Output of a DFT surrogate for possibly hypothetical materials (not calculations)

ML-DFT-r2SCAN run on Pd2Tl2In (space group P-3m1) finished: colour CIELAB (L*) = 82.4
ML-DFT-r2SCAN run on orthorhombic LaMgPd (space group Pnma) finished: interband ε2 (1.25 eV) = 28.3